ML-r2SCANh gives Zr5Ti7O24 (Pc) (remark: without LO-TO splitting) a maximum zone-center phonon frequency (no LO-TO splitting) of 846 1/cm.
ML-PBEsol+U gives Fe4MoWO12 (C2/c) (remark: without LO-TO splitting) a maximum zone-center phonon frequency (no LO-TO splitting) of 913 1/cm.
ML-r2SCAN predicts that K3Cr2AsH4C2O13 (P1) (remark: without LO-TO splitting) has a maximum zone-center phonon frequency (no LO-TO splitting) of 3560 1/cm.
ML-r2SCAN predicts that La2RhMnSe2O2 (P-4m2) (remark: without LO-TO splitting) has a maximum zone-center phonon frequency (no LO-TO splitting) of 431 1/cm.
ML-r2SCAN+U predicts that La2V5W5O30 (Immm) (remark: without LO-TO splitting) has a maximum zone-center phonon frequency (no LO-TO splitting) of 1030 1/cm.
ML-r2SCAN+U gives Ba7MgIn7F37 (C2/c) (remark: without LO-TO splitting) a maximum zone-center phonon frequency (no LO-TO splitting) of 543 1/cm.
ML-r2SCANh gives CuScSnS3 (Pnma) (remark: without LO-TO splitting) a maximum zone-center phonon frequency (no LO-TO splitting) of 347 1/cm.
ML-r2SCAN+rVV10 gives Ca3Sb2 (calcium antimonide) (P-3m1) (remark: without LO-TO splitting) a maximum zone-center phonon frequency (no LO-TO splitting) of 205 1/cm.
ML-r2SCAN+U predicts that Zn2FeInTi2(PO4)6 (R3) (remark: without LO-TO splitting) has a maximum zone-center phonon frequency (no LO-TO splitting) of 1223 1/cm.
ML-r2SCAN predicts that Pr4OBr6 (P63mc) (remark: without LO-TO splitting) has a maximum zone-center phonon frequency (no LO-TO splitting) of 366 1/cm.
ML-r2SCAN gives Li4Ga3Ti3Nb5O25 (P1) (remark: without LO-TO splitting) a maximum zone-center phonon frequency (no LO-TO splitting) of 924 1/cm.
ML-r2SCAN+rVV10 gives K2ZrAs2 (Cmcm) (remark: without LO-TO splitting) a maximum zone-center phonon frequency (no LO-TO splitting) of 283 1/cm.
ML-r2SCAN+rVV10 predicts that Cs7RbIn4Sb8 (P3m1) (remark: without LO-TO splitting) has a maximum zone-center phonon frequency (no LO-TO splitting) of 200 1/cm.
ML-r2SCAN+rVV10 predicts that RbIF4 (I4/mcm) (remark: without LO-TO splitting) has a maximum zone-center phonon frequency (no LO-TO splitting) of 522 1/cm.
ML-r2SCAN+rVV10 predicts that InSbSe (C2/m) (remark: without LO-TO splitting) has a maximum zone-center phonon frequency (no LO-TO splitting) of 209 1/cm.
ML-r2SCANh predicts that BaBe2W3O12 (C2) (remark: without LO-TO splitting) has a maximum zone-center phonon frequency (no LO-TO splitting) of 1024 1/cm.